As a reference point, Li₅B₂P₃O₁₃ has an ML-estimated band gap of 8.4 eV.
Zr₃CeN has a room-temperature ML-estimated hardness H of 4.8 gigapascals.
Re: ML-estimated bandgap of K4Ti3Se15
It's 1.6 eV.
The ML-estimated incompressibility of KNaAlH₅ is on the order of 25.0 GPa.